Surrogate-model predictions

Within ML-predicted r²SCAN+rVV10, Fm-3m Rb2Se(110) on Fd-3m Si(110) is found to have an ideal work of separation of 0.82 J/m2.

Within ML-predicted r²SCAN+rVV10, Pm-3m NbIr3(110) on Pm-3m LaSn3(110) is found to have an ideal work of separation of 3.7 J/m2.

a cubic SrPd2(110)/orthorhombic Pd2B(101) junction was studied in ML-predicted r²SCAN+rVV10, where its ideal work of separation equals 2.88 J/m2.

Within ML-predicted r²SCAN+rVV10, a hexagonal ZrTe(10-10)/cubic Li(100) junction is found to have an ideal work of separation of 1.14 J/m2.